Values estimated by a neural network

We ran ML-r2SCAN meta-GGA on amorphous Hf87Zn13 oxide (remark: a learned potential made the glass) and found that its ε(0) is 19.0.

When amorphous Ta0.54Al0.25Hf0.21O2.145 is calculated with ML-r2SCAN+rVV10 (remark: a learned potential made the glass), the E_form is -3.21 eV per atom.

We ran ML-r2SCAN meta-GGA on amorphous Hf66Al15Zr15Si4 oxynitride with 20% N (remark: a learned potential made the glass) and found that its ε(0) is 19.9.

When amorphous Ti0.6Ge0.4O2 on monolayer WSe2 is calculated with ML-r2SCAN with hybrid band edges (remark: a learned potential made the glass; this method failed a lab check), the CBM of Ti0.6Ge0.4O2 relative to WSe2 is 0.07 eV.

When monoclinic CaYO(VO4) (space group C2/c) is calculated with ML-HSE06 hybrid DFT, the predicted electronic band gap is 4.25 eV.

We ran ML-r2SCAN+rVV10 on a bilayer of CrS2F2 (remark: this method failed a lab check) and found that its W_sep is 0.279 J m-2.

When the neutral N vacancy in trigonal Y12Ge7Mo4N19 (space group P-31m) (N-rich conditions) is calculated with ML-r2SCAN meta-GGA, the formation energy is 1.41 eV.

We ran ML-r2SCAN with HSE06 band edges on In on Y's site in BaYInO4 (space group P4/nmm) (in the growth that favours it most) (remark: further charges may be stable) and found that its energy of defect formation with the Fermi level at the gap centre is 0.42 eV.

We ran ML-r2SCAN meta-GGA on amorphous Nb10Se23Te67 (remark: a learned potential made the glass) and found that its ε(0) is 29.8.

When a F-on-Se substitution in monoclinic Mg2TeSe (space group Cm) is calculated with ML-r2SCAN+rVV10 with HSE06 band edges (remark: further charges may be stable), the trap level Et − Ev (+/0) is 2.28 eV.

We ran ML-r2SCANh on tetragonal Bi2Ge2O7 (space group P-42m) (remark: without LO-TO splitting) and found that its highest Γ-point phonon frequency is 840 cm-1.

When a film of cubic Fe (110) on orthorhombic Ag2SO4 (001) is calculated with ML-r2SCAN+rVV10 with HSE06 band edges (remark: this method failed a lab check), the electron Schottky barrier is 1.00 eV.

When monoclinic Nb2O5 (001) on top of Co2Si-type Ni2Ge (100) is calculated with ML-r2SCAN+rVV10 (remark: this method failed a lab check), the ideal work of separation is 1.17 J m-2.

We ran ML-r2SCAN+rVV10 on monolayer ZrNCl on Pd(100) and found that its energy per unit area to separate the interface into unrelaxed slabs is 0.57 J m-2.

We ran ML-r2SCAN on a learned potential's paths on migration of the N vacancy in orthorhombic Zr3TiN4 (space group Cmmm) (path: the easiest) and found that its migration energy barrier is 2.59 eV.

We ran ML-r2SCAN+rVV10 on trigonal Se (10-10) on top of monoclinic ScAl3N4 (010) [wurtzite (11-20)] (remark: this method failed a lab check) and found that its ideal work of separation is 0.73 J m-2.

When orthorhombic Y4PtN2 (space group Cmcm) is calculated with ML-r2SCAN meta-GGA, the intraband plasma frequency is 2.59 eV.

We ran ML-r2SCAN+rVV10 with HSE06 band edges on a film of orthorhombic SrSn (111) on rhombohedral Ga2O3 (0001) (remark: this method failed a lab check) and found that its electron Schottky barrier is 0.55 eV.

When the PbSnO3/YInO3 heterojunction, (001) orientation, at the in-plane lattice constant of CaZr0.5Ti0.5O3 is calculated with an ML model of a dielectric-dependent hybrid + spin-orbit coupling (remark: this method failed a lab check), the CBM of YInO3 relative to PbSnO3 is 1.42 eV.

When a dilute Ba solute in Ir (space group Fm-3m) is calculated with ML-r2SCAN meta-GGA, the solution energy relative to the elemental solute is 5.51 eV.

We ran ML-HSE06 hybrid DFT on the (20-1) surface of monoclinic LiY2OsO6 (space group P21/c) (from the bulk band edges) and found that its ionization energy is 4.98 eV.

When tetragonal Ra5Sb2O2 (space group P4/mmm) is calculated with ML-r2SCAN meta-GGA, the electronic part of the relative permittivity at the r²SCAN level is 7.51.

We ran ML-r2SCAN+rVV10 on cubic ZrO2 (110) on top of rhombohedral InGaZnO4 (11-20) (remark: this method failed a lab check) and found that its ideal work of separation is 1.82 J m-2.

When orthorhombic GeSeO (space group P212121) is calculated with ML-r2SCAN meta-GGA, the electronic part of the relative permittivity at the r²SCAN level is 4.61.